Machine-learning estimates, not calculations

Compound & Case & Method & Remark & Thermodynamic -1/-2 level above the valence band [eV] \\
\hline
monoclinic HfO2 & As in place of one Hf atom next to substitutional Ti on the Hf sublattice & estimated HSE06 & shallow levels aren't counted & 3.93 \\